Output of a DFT surrogate for real and hypothetical materials (not simulated directly).

Within ML-r²SCAN+U, monoclinic CrCo₂Ru₂O₉ (#9) is found to have a log moment slope with log volume of 0.96.
Within ML-r²SCAN+rVV10, triclinic Ge₁₂H₁₂CoN₁₀O₁₀S₂ (#2) is found to have a log moment slope with log volume of -0.04.
Within ML-DFT-r2SCAN, tetragonal Ba₂CoAg₂SeSO₂ (#139) is found to have a log moment slope with log volume of 0.16.
Within ML-r²SCAN+U, orthorhombic TcNiSb₂O₈ (#65) is found to have a log moment slope with log volume of 0.13.
rhombohedral V₂WMo₂ (#166) was studied in ML-DFT-r2SCAN, where its log moment slope with log volume equals 10.33.
Within ML-DFT-r2SCAN, trigonal Mn₂CoCuSb₂ (#162) is found to have a log moment slope with log volume of 0.62.
CaVO3 (Pm-3m) was studied in ML-r²SCAN+U, where its log moment slope with log volume equals 0.80.
Within ML-DFT-r2SCAN, tetragonal TiFe₂Al₂N (#123) is found to have a log moment slope with log volume of 1.76.
Within ML-r²SCAN+U, triclinic Rh₄NiO₈ (#2) is found to have a log moment slope with log volume of 0.62.
monoclinic Cu₂YFeO₅ (#14) was studied in ML-r²SCAN+U, where its log moment slope with log volume equals 0.15.
rhombohedral TaCu₁₂W₂Se₂S₁₉ (#160) was studied in ML-r²SCAN+rVV10, where its log moment slope with log volume equals 0.85.
alpha-copper pyroarsenate was studied in ML-DFT-r2SCAN, where its log moment slope with log volume equals 0.03.